Neural-network predictions for known or invented materials.

compound, symmetry, system, method, remark, result
"a-SiO₂/a-HfO₂ (oxide layer: 50% Ac + 50% Sc, 3.6×10¹⁴ cations/cm²)", -, -, ML-DFT-r2SCAN, a learned potential made the glass; this method failed a lab check; the HfO2 is largely crystalline, threshold voltage shift -0.413 V
cubic PbSe(100)/cubic ScPdSb(100) heterojunction, -, -, ML-r²SCAN+rVV10 with HSE06 band edges, -, Ev(PbSe) - Ev(ScPdSb) -0.95 eV
Th-Cu-Al compound ThCu₂Al₃, "P6/mmm, #191", (112̄4) surface plane, ML-DFT-r2SCAN, -, vacuum work function 3.96 eV
Co host with Pd solute at T = 500 K, -, -, ML-DFT-r2SCAN, -, free energy of solute segregation to grain boundaries -0.31 eV